Compound & Symmetry & Theory & Static dielectric constant κ \\
\hline
monoclinic Cs$_{3}$FeI$_{3}$Br$_{2}$F & Pc & ML-r2SCAN+U and HSE06 & 6.54 \\
ScAg3S3 & R-3 & ML-r²SCAN & 22.7 \\
orthorhombic RaCaPr$_{4}$O$_{8}$ (radium calcium praseodymium oxide) & Pmc2$_{1}$ & ML-PBE0 & 25.6 \\
monoclinic Pr$_{3}$Zn$_{2}$Cd$_{2}$P$_{23}$ (praseodymium zinc cadmium phosphide) & C2 & ML-r²SCAN & 16.1 \\
monoclinic ordered W$_{0.6}$Mo$_{0.4}$O$_{3}$ & Cc & ML-r²SCAN & 32.0 \\
monoclinic Nb$_{2}$CuGe$_{3}$O$_{12}$ & Cm & ML-r2SCAN and HSE06 & 17.8 \\
NaTlCaO3 & Cmcm & ML-r2SCAN0 & 13.0 \\
cubic Mg$_{6}$MnO$_{8}$ (magnesium manganese oxide) & Fm$\bar{3}$m & ML-r²SCAN & 9.1 \\